Estimates, from a fitted model

Columns: ML-estimated elastic constant c11 [GPa]; ML-estimated thermal conductivity [W/(m K)]
Ti0.3Zr0.7O2 = 305 3.46
Tb4Zr5P2O21 = 287 2.37
F2 = 6.3 2.33
Sr(HO)2 = 87 8.1
Tm3TaCo3Au5 = 190 6.4
LaCu4Sb12 = 117 3.51
Al0.6Fe1.4O3 = 330 9.6
Fe2.925Pb0.081Mg0.069Al1.9Si2.82Lu0.18O12 = 299 3.95
K3V2Br3O14 = 42.6 1.16
ErV2Si4 = 275 8.6
CrN2 = 566 56
Os0.62Pt0.38 = 617 62
GeIr3 = 429 6.0
Rb0.1Cs1.9SeCl6 = 18.8 0.58
Pd0.2Au0.8 = 213 198
Ta8.3O4.7 = 444 13.3